# Machine-learning estimates for possibly hypothetical materials

compound & symmetry & system & theory & remark & result \\
\hline
Sc2AsS & R-3m, No. 166 & (0001) face & ML-r2SCAN+rVV10 & - & WF 4.55 eV \\
P-3m1 HfSe2 (0001)/R-3 BaSnF6 (11-20) heterojunction & - & - & ML-r2SCAN+rVV10 with HSE06 band edges & - & valence band offset Ev(HfSe2) − Ev(BaSnF6) 5.18 eV \\
interface of AlAsSb (87.5% Sb) with InAs0.1875P0.75Sb0.0625, strained to GaSb (110) & - & - & ML-HSE06 with spin–orbit coupling & this method failed a lab check & valence band offset Ev(AlAs0.125Sb0.875) − Ev(InAs0.1875P0.75Sb0.0625) 0.25 eV \\
Mo (110)/W-ended W2B (001) (CuAl2 structure) & - & - & ML-r2SCAN+rVV10 & this method failed a lab check & interfacial work of separation 5.97 J m-2 \\